Learned estimates of DFT results (not calculations)

* strontium selenide (100) (Fm-3m)/CaGeN2(001) (I-42d): ML-r2SCAN+rVV10 with HSE06 band edges hole barrier from the film into the substrate -0.02 eV
* Ag7Zn(22-1) surface in C2/m: ML-r2SCAN meta-GGA electron work function 4.42 eV
* non-crystalline B81H10S9 (ρ = 2.314 g/cm³): ML-r2SCAN+rVV10 (remark: a learned potential made the glass) modulus of elasticity 271 GPa
* InLiMo2O8 in P-3m1: ML-r2SCAN meta-GGA formation energy from the elements -2.09 eV atom⁻¹
* non-crystalline La0.53Si0.33Zr0.14O1.735: ML-r2SCAN+rVV10 (remark: a learned potential made the glass) formation energy relative to the pure elements -3.54 eV atom⁻¹
* Co2Mg in P6_3/mmc, neutral vacant magnesium site, Mg-rich chemical potentials: ML-r2SCAN meta-GGA E_f 2.05 eV
* non-crystalline Ta0.6Ge0.2W0.15Zr0.05O2.45: ML-r2SCAN with HSE06's shift (remark: a learned potential made the glass; this method failed a lab check) estimated Tauc band gap 4.42 eV
* TaIr3Pd2 in P4mm: ML-r2SCAN meta-GGA bulk modulus 283 GPa
* potassium magnesium fluoride (100) (Pm-3m)/lanthanum scandate (001) (Pnma): ML-r2SCAN+rVV10 with HSE06 band edges hole barrier from the film into the substrate -3.55 eV
* BeCr2N3 in Cmc21: ML-r2SCAN meta-GGA formation energy from the elements -0.69 eV atom⁻¹
* Sc2Pt contact on silicon(111): ML-r2SCAN meta-GGA interface energy E_int 0.04 J/m²
* ML bismuth oxyiodide supported on zinc(10-10): ML-r2SCAN+rVV10 with HSE06 band edges (remark: this method failed a lab check) electron injection barrier -0.32 eV
* K3Y6C3S9N5 in Pnma, (100) surface, from the bulk band edges: ML-HSE06 hybrid DFT ionization potential 5.64 eV
* K2Sn2Se5 in C2/c, (11-1) surface, from the bulk band edges: ML-r2SCAN+rVV10 ionization potential 5.23 eV
* Al2CaS2Se2(010) surface in Cccm, from the bulk band edges: ML-HSE06 hybrid DFT ionization potential 5.28 eV
* Be15HgSe16 in I-43m: ML-r2SCAN meta-GGA estimated energy band gap 2.81 eV
* Cd0.5Mg0.5Se0.75Te0.25/zinc telluride interface, (110) orientation, at the in-plane lattice constant of In0.6875Al0.3125Sb: ML-HSE06 + spin-orbit coupling (remark: this method failed a lab check) hole barrier from the first layer into the second layer -0.81 eV
* titanium aluminide (101)–fluorite-structured calcium fluoride (111) interface: ML-r2SCAN+rVV10 (remark: this method failed a lab check) work of separation 0.53 J/m²
* Al3Cu3Ni2 in P-62m: ML-r2SCAN meta-GGA bulk modulus 155 GPa
* Ge3Mn2O8 in C2/m: ML-r2SCAN+U+rVV10 estimated energy band gap 2.35 eV
* PdPt4Sc5 in P4/mmm: ML-r2SCAN meta-GGA bulk modulus 144 GPa
* non-crystalline Zn0.83Ge0.12Sn0.05O1.17: ML-r2SCAN meta-GGA (remark: a learned potential made the glass) low-frequency dielectric constant 12.2
* non-crystalline Hf0.34Al0.31Si0.29La0.06OxNy (N/(N+O) = 0.85): ML-r2SCAN with HSE06's shift (remark: a learned potential made the glass; this method failed a lab check) estimated Tauc band gap 3.55 eV
* Cs3SiF7 in I4mm: ML-r2SCAN meta-GGA effective mass (holes) 6.6 m0